Estimated by a model fitted to DFT

I41/amd Sn(100) on P4/nmm LaCuOS(001)
functional: ML-estimated r2SCAN+rVV10
remark: this method failed a lab check: work of separation
work of separation: 1.34 J/m²

rhombohedral MgCN2(11-20) covered by monoclinic LuNbO4(010)
functional: ML-estimated r2SCAN+rVV10
work of separation: 0.94 J/m²

P6/mmm NdGa2(10-11) on C2/m Ga2O3(100)
functional: ML-estimated r2SCAN+rVV10
remark: this method failed a lab check: work of separation
work of separation: 1.11 J/m²

cubic SnTe(100) covered by hexagonal LaGa2(10-11)
functional: ML-estimated r2SCAN+rVV10
remark: this method failed a lab check: work of separation
work of separation: 1.13 J/m²

R-3m RbSmO2(0001) on R3m InSe(0001)
functional: ML-estimated r2SCAN+rVV10
work of separation: 0.31 J/m²

orthorhombic ZrPtGe(100) covered by orthorhombic SrSn(111)
functional: ML-estimated r2SCAN+rVV10
work of separation: 1.92 J/m²

trigonal Co2AlSi2(11-20) covered by β-Co(100)
functional: ML-estimated r2SCAN+rVV10
work of separation: 3.86 J/m²

P4/mmm FePd(101) on C2/m As2Te3(001)
functional: ML-estimated r2SCAN+rVV10
remark: this method failed a lab check: work of separation
work of separation: 1.66 J/m²

cubic Ir(100) covered by α-Ta(110)
functional: ML-estimated r2SCAN+rVV10
work of separation: 6.69 J/m²

hexagonal WC(10-10) covered by cubic Fe3O4(100)
functional: ML-estimated r2SCAN+rVV10
work of separation: 3.15 J/m²

CuAu-I-type MnPt(110) covered by tetragonal MoSi2(001)
functional: ML-estimated r2SCAN+rVV10
work of separation: 3.45 J/m²

Fm-3m LaMg3(111) on Fm-3m Co2MnSi(111)
functional: ML-estimated r2SCAN+rVV10
work of separation: 3.23 J/m²

hexagonal LaCu2(10-11) covered by hexagonal Ho(10-11)
functional: ML-estimated r2SCAN+rVV10
work of separation: 2.34 J/m²

P6/mmm ScB2(0001) on P63/mmc MoTe2(0001)
functional: ML-estimated r2SCAN+rVV10
remark: this method failed a lab check: work of separation
work of separation: 1.54 J/m²

rhombohedral InBO3(10-11) covered by hexagonal close-packed Os(10-10)
functional: ML-estimated r2SCAN+rVV10
remark: this method failed a lab check: work of separation
work of separation: 1.53 J/m²

tetragonal Cu2ZnGeSe4(101) covered by cubic BaNbO3(110)
functional: ML-estimated r2SCAN+rVV10
remark: this method failed a lab check: work of separation
work of separation: 1.29 J/m²